# Machine-learning estimates for known or invented materials (not first-principles results)

ML-r2SCAN gives NiSi on amorphous Al2O3 with 7 O/nm² between them (remark: a learned potential made the glass) a unrelaxed work of separation of 2.74 J/m².
ML-r2SCAN predicts that Ba5Nb4O15 (P-3c1) has a mean electron mass of 2.00 electron masses.
ML-r2SCAN predicts that the (001) surface of Cs5InTa6F36 (C2/m) has an ionization potential of 7.22 eV.
ML-r2SCAN predicts that the (110) surface of MgBeSn2As4 (I-4) has a surface energy of 0.74 J/m².